Estimated by a model fitted to DFT

We ran estimated HSE06 on strontium at the hafnium position adjacent to interstitial vanadium in monoclinic hafnia (P2_1/c) and found that its binding energy of the complex (positive = bound) for (Sr_Hf-vanadium_i)• formed from Sr_Hf′′ + vanadium_i••• is 1.9 eV.